A fitted model's guesses (not simulated directly).

| Compound | Symmetry | Case | Method | Remark | Result |
|---|---|---|---|---|---|
| CaSnN₂ | Pbca, #61 | point defect N_Sn, in the growth regime where the defect forms most readily | ML-r2SCAN with HSE06 band edges | further charges may be stable | midgap formation energy 4.74 eV |
| Ir2In3 | P-3m1 | (0001) surface | ML-r2SCAN+rVV10 | - | electron work function 4.40 eV |
| BaSc<sub>2</sub>IrO<sub>6</sub>(O<sub>2</sub>) | P2/m, no. 10 | - | ML-DFT (r2SCAN) | without LO-TO splitting | ω<sub>max</sub>(Γ) 791 1/cm |
| film of Fm-3m Ag(111) on Pna2<sub>1</sub> ZnGeN<sub>2</sub>(010), lattice match 2 | - | - | ML-r2SCAN+rVV10 with HSE06 band edges | this method failed a lab check | Schottky barrier Φ<sub>n</sub> 1.35 eV |